These calculated values have been blurred a little, so none is exact

Calculations on Zr on Hf's site next to Zr on Hf's site in monoclinic HfO2 (P21/c) with approximate hybrid DFT (HSE06) yield a binding energy E_b (E_F = E_v + E_g/2, isolated defects minus complex) of 0.26 eV.
With approximate hybrid DFT (HSE06), we obtain for substitutional Au neighboring a Si self-interstitial in Si-I (remark: Au_Si–Si_i(0) has rearranged away from the named sites) a binding energy E_b (neutral pair from neutral constituents, isolated defects minus complex) of 3.35 eV.